ML-r2SCAN gives Hf₆MgNb (space group No. 38) a formation energy of 0.08 eV/atom. ML-HSE06 predicts that Gd₄HfUGa₂O₁₄ (space group No. 166) has a predicted band gap of 3.09 eV. ML-r²SCAN+rVV10 with HSE06 band edges predicts that the interface between Au(001) and AlN(10−10) has an electron barrier of 3.43 eV. ML-r²SCAN+rVV10 predicts that Ti₀.₀₂B₀.₅N₀.₃₉H₀.₀₉ glass (2.497 g/cc) (remark: a learned potential made the glass) has a Young's modulus of 282 GPa. ML-r²SCAN+rVV10 predicts that P21/m HfS3(001) on P21/m PbTi3O7(101) (remark: this method failed a lab check) has a work of separation of 0.34 J/m². ML-r2SCAN predicts that the crystalline W₃TiN₄/a-ZrO₂ interface, with 2 O/nm² at the interface (remark: a learned potential made the glass) has a unrelaxed work of separation of 3.72 J/m². ML-G0W0 with spin-orbit coupling predicts that LiYCd₂Se₄ (space group No. 26) has a predicted band gap of 2.84 eV. ML-HSE06 + spin-orbit coupling predicts that the ZnS₁₋ₓSeₓ (x = 0.6875)–Al₀.₈₁₂₅Ga₀.₁₈₇₅As₀.₄₃₇₅P₀.₅₆₂₅ heterointerface, coherently strained to (110)-oriented Ge (remark: this method failed a lab check) has a hole barrier from the first layer into the second of -0.54 eV. ML-r²SCAN with HSE06 band edges gives the point defect Li_Sr in SrAlF₅ (space group No. 15) (remark: further charges may be stable) a transition level above valence band (0/-1) of 2.82 eV. ML-r²SCAN with HSE06 band edges predicts that the NbCr₂/Cd₂SeTe(001) contact (remark: this method failed a lab check) has an electron barrier of 0.04 eV. ML-r2SCAN predicts that W alloyed with S (T = 450 K) has a free energy of segregation to grain boundaries of -2.94 eV. ML-r2SCAN gives SrFe₂OTe₂ (space group No. 59) a bulk modulus of 43.1 GPa.